Approximate values from a learned model for real and hypothetical materials

ML-r2SCAN+rVV10 gives Cs5UMoSe9 (P4/mcc) (temperature: 300) a Tr(κ_L)/3 of the isotopically pure material at 300 K (BTE, r2SCAN functional) of 0.46 W m-1 K-1.

an ML model of the study of a defect (r2SCAN+rVV10, against HSE06's band edges) predicts that an As atom occupying a C lattice site in MgC20N2F28 (P-1, No. 2) (remark: further charges may be stable) has a mid-gap defect formation energy in the most favourable chemical-potential limit of 3.23 eV.

ML-r2SCAN+rVV10 predicts that a stack of two La2PAs2 monolayers (remark: this method failed a lab check) has a W_sep of 0.345 J/m².

ML-r2SCAN predicts that Hf2TiMn3 (Amm2) has a heat of formation of -0.11 eV/atom.

ML-r2SCAN+rVV10 gives Pd3AuBi8 (R-3, No. 148) a predicted band gap of 0.00 eV.

ML-r2SCAN gives Na2SrCeO4 (P2/m) a predicted band gap of 2.51 eV.

ML-r2SCAN gives CaCuBSi (P4/nmm, No. 129) a bare plasma frequency ω_pl of 4.84 eV.

ML-r2SCAN predicts that ScRh4Si4 (P42/nmc, No. 137) has a bare plasma frequency ω_pl of 3.24 eV.